ML estimates.

I-42d AgAlS2(101) on Pnma Sb2Se3(100) was studied in ML-r2SCAN+rVV10 (remark: this method failed a lab check), where its ideal work of separation (W_sep) equals 0.36 J/m^2.
Within ML-r2SCAN+rVV10, Ti2AlC(0001) [P63/mmc] covered by Co(10-11) [P63/mmc] (remark: this method failed a lab check) is found to have an ideal work of separation (W_sep) of 4.91 J/m^2.
Within ML-r2SCAN+rVV10, CuBSe2(110) [I-42d] covered by SnS2(0001) [P-3m1] (remark: this method failed a lab check) is found to have an ideal work of separation (W_sep) of 0.22 J/m^2.
Within ML-r2SCAN+rVV10, SnO2(100) [P42/mnm] covered by Yb(110) [Fm-3m], coincidence cell 3 (remark: this method failed a lab check) is found to have an ideal work of separation (W_sep) of 4.59 J/m^2.
Within ML-r2SCAN+rVV10, SrO(100) [Fm-3m] covered by K2PtS2(011) [Immm] (remark: this method failed a lab check) is found to have an ideal work of separation (W_sep) of 0.43 J/m^2.
Within ML-r2SCAN+rVV10, Pd(111) [Fm-3m] covered by Rh(110) [Fm-3m] (remark: this method failed a lab check) is found to have an ideal work of separation (W_sep) of 4.36 J/m^2.
Within ML-r2SCAN+rVV10, Co(0001) [P63/mmc] covered by NbN(10-10) [P-6m2] (remark: this method failed a lab check) is found to have an ideal work of separation (W_sep) of 3.05 J/m^2.
Fm-3m CaS(100) on I4/mcm CuAl2(101), fit 2 was studied in ML-r2SCAN+rVV10 (remark: this method failed a lab check), where its ideal work of separation (W_sep) equals 0.76 J/m^2.